Machine-learning estimates, not calculations

* spinel ZnRh₂O₄ (110) deposited on half-Heusler TaRuSb (110): ML-r2SCAN+rVV10 work of separation 3.4 J/m²
* Hf (0001) in contact with TaN-ended Ta₂N (112̄1): ML-r2SCAN+rVV10 (remark: this method has passed no lab check, and failed one on pairs that react) work of separation 4.6 J/m²
* hexagonal Pd₂Si (112̄1) deposited on orthorhombic Cu₂GeTe₃ (121): ML-r2SCAN+rVV10 work of separation 1.5 J/m²
* hexagonal Nb₂GaC (0001) deposited on tetragonal SnO₂ (100): ML-r2SCAN+rVV10 (remark: this method failed a lab check: work of separation) work of separation 4.3 J/m²
* cubic PrB₆ (111) deposited on hexagonal Pt₂Ge (112̄1): ML-r2SCAN+rVV10 work of separation 2.2 J/m²
* hexagonal Nb₃S₄ (101̄0) deposited on CsCl-type SmRh (100): ML-r2SCAN+rVV10 work of separation 2.4 J/m²
* orthorhombic FeAl₃Si₂ (001) deposited on cubic LaMg₂ (100): ML-r2SCAN+rVV10 work of separation 3 J/m²
* Fd-3m LuRh2(110) on P42/nmc HfO2(100): ML-r2SCAN+rVV10 (remark: this method failed a lab check: work of separation) work of separation 1.9 J/m²
* Td-WTe₂ (001) deposited on cubic Ti₂C (111): ML-r2SCAN+rVV10 work of separation 2.2 J/m²
* Cu₃Au (111) in contact with 4H-type SiC (101̄0): ML-r2SCAN+rVV10 (remark: this method failed its lab check) work of separation 2.6 J/m²
* bcc Li (110) deposited on CsCl-type PrCd (100): ML-r2SCAN+rVV10 work of separation 1.4 J/m²
* Im-3m W(100) on P4132 Nb3Al2C(100): ML-r2SCAN+rVV10 work of separation 5.9 J/m²
* Y (0001) in contact with AlN (101̄0): ML-r2SCAN+rVV10 (remark: this method failed its lab check) work of separation 2.7 J/m²
* monoclinic LaTaO₄ (100) deposited on trigonal Sm₂O₂S (011̄1): ML-r2SCAN+rVV10 work of separation 1.2 J/m²
* defect chalcopyrite ZnIn₂Se₄ (100) deposited on orthorhombic Sr₂In₂O₅ (100): ML-r2SCAN+rVV10 work of separation 1.2 J/m²
* tetragonal BaWO₄ (001) deposited on tetragonal NdOBr (001): ML-r2SCAN+rVV10 work of separation 0.5 J/m²
* orthorhombic Ir₂Si (010) deposited on cubic ZrMo₂ (110): ML-r2SCAN+rVV10 work of separation 5.4 J/m²
* orthorhombic NiGe (011) deposited on CaCu5-type YCo₅ (0001): ML-r2SCAN+rVV10 work of separation 3.2 J/m²
* Fm-3m Al(100) on I4/mmm TiH2(101): ML-r2SCAN+rVV10 work of separation 1.9 J/m²
* Ce(111) on Ni2Si(101) (Co2Si structure): ML-r2SCAN+rVV10 (remark: this method has passed no lab check, and failed one on pairs that react) work of separation 3.4 J/m²
* tetragonal NbAs (001) deposited on hexagonal PtSn (101̄0): ML-r2SCAN+rVV10 work of separation 3.1 J/m²
* P63/mmc Tc(0001) on C2/m Nb2Se(001): ML-r2SCAN+rVV10 work of separation 2.4 J/m²
* cubic LaMg (110) deposited on anti-ThCr2Si2-type La₂BiO₂ (101): ML-r2SCAN+rVV10 work of separation 1.8 J/m²
* Ni (001) in contact with WO₃ (010): ML-r2SCAN+rVV10 (remark: this method failed a lab check: a work of adhesion's change between two substrates) work of separation 1.1 J/m²